This document contains no calculations or measurements, only machine-learned estimates of what each named method would give. Some random noise has been added.

The ML-predicted HSE06 number for the binding energy (neutral pair relative to its separate neutral parts, positive if bound) of the nearest-neighbour pair of a single Li atom replacing Si and a single Cr interstitial in 3C-SiC is 5.1 eV.
Entry for a substitutional C atom where amorphous Y0.6B0.4O1.5 meets Si(001) (remark: an idealized interface; a learned potential made the glass): ML-predicted r2SCAN segregation energy (dopant energy at the best interface site minus that inside the semiconductor) = -2.0 eV.
If ML-predicted r2SCAN is used for the Hf_i defect at the buried interface of PtSi-covered Ge(110) (remark: an idealized interface), the resulting segregation energy per atom (most stable interface position minus a position inside the semiconductor) is -2.8 eV.
For the binding energy (energy released when two neutral defects form a neutral pair) of the 1NN complex of substitutional Ca on the Si site with the Fe interstitial in zircon, ZrSiO4, ML-predicted HSE06 yields 6.97 eV.
The ML-predicted HSE06 prediction for the pairwise binding energy of Nb substituting for Ge in the first coordination shell of a single O interstitial in Ge (remark: all defects neutral) is about 1.68 eV.
The value we adopt for the ML-predicted r2SCAN+rVV10 relaxed film-substrate work of separation of the Ir(001)/ReO3(110) (rhenium trioxide structure) junction incorporating Cl impurities at 2.5e14 cm⁻² (remark: this method has passed no lab check, and failed one on pairs that react) is about 1.4 J/m².
The entry for the Ta adatom as a nearest neighbour of an added Mo atom on top of the layer in monolayer MoS2 (remark: all defects neutral) records the ML-predicted HSE06 binding energy as 0.6 eV.
For reference, the ML-predicted HSE06 defect-pair binding energy for an interstitial N atom and In on a host lattice site side by side in silicon (remark: all defects neutral) is 0.74 eV.
